Neither calculated nor measured, every value below is a machine-learned model's estimate of what the named method would find. Some random noise has been added.

Based on ML-predicted HSE06, the neutral-pair binding energy (positive when the pair is more stable than its separate neutral parts) for the Te_O substitutional defect next to La on the Al sublattice in θ-Al2O3 is estimated at about -0.7 eV.
Evaluating the neutral complex binding energy for the nearest-neighbour configuration of substitutional Zn on the Al site and an extra Pd atom between lattice sites in Al2O3 (C2/m) with ML-predicted HSE06 gives about 4.9 eV.
ML-predicted HSE06 puts the pair binding energy for the C_i defect next to interstitial Cu in ZrSiO4 (remark: all defects neutral) at 3.7 eV.
Within the ML-predicted HSE06 approximation, the binding energy (cost of moving the two defects far apart, all species neutral) for the 1NN complex of the Cr-on-In substitution with one Al atom in an interstitial position in bixbyite In2O3 takes the value -0.2 eV.
With ML-predicted HSE06, the pairing energy (isolated neutral defects minus neutral pair, positive if bound) for the first-neighbour pair formed by Bi on the O sublattice and S substituting for O in hafnon, HfSiO4 is -0.30 eV.
For the neutral-state binding energy for the Al-on-C substitution next to Cl on the C sublattice in C, the ML-predicted HSE06 value is about 6.0 eV.
At the ML-predicted HSE06 level, the pair binding energy (neutral charge states, negative if unbound) for the Mn-on-Sn substitution next to a single O vacancy in SnO2 (P42/mnm) is about 2.00 eV.
The binding energy (cost of moving the two defects far apart, all species neutral) obtained with ML-predicted HSE06 for the Mo adatom as a nearest neighbour of one Cr atom adsorbed on the sheet in monolayer MoSe2 is about 1.79 eV.
Based on ML-predicted HSE06, the pair binding energy (neutral charge states, negative if unbound) for an extra Pd atom on the monolayer next to a single vanadium adatom in monolayer WSe2 is estimated at 1.3 eV.
As for the C_O substitutional defect as a nearest neighbour of W at an interstitial site in CeO2, the complex binding energy (sum of the two neutral formation energies minus that of the neutral pair) with ML-predicted HSE06 comes out at 3.01 eV.
Q: What is the ML-predicted HSE06 neutral binding energy (referenced to the two isolated neutral defects, positive if pairing is favoured) for interstitial Zn trapped at a vacancy on the Zn sublattice in zinc-blende ZnTe? A: 4.56 eV.
The ML-predicted HSE06 result for the neutral complex binding energy of Fe at an interstitial site adjacent to Ni at an interstitial site in tetragonal SrTiO3 is about 0.4 eV.
ML-predicted HSE06 neutral binding energy (referenced to the two isolated neutral defects, positive if pairing is favoured) for an extra Ni atom between lattice sites next to the Te_O substitutional defect in rutile GeO2: about -0.13 eV.
Q: What is the ML-predicted HSE06 neutral complex binding energy for substitutional vanadium on the Si site immediately neighbouring the Zr interstitial in 4H-SiC? A: about 3.1 eV.
